Machine-learning estimates, not calculations

We ran ML-r2SCAN+rVV10 on I-42d AgAlS2(101) on I4/m Ga2Te5(121) and found that its work of separation is 0.62 J/m².
When Fd-3m Ti2C(100) on Pm-3m LaCd(100) is calculated with ML-r2SCAN+rVV10, the work of separation is 2.03 J/m².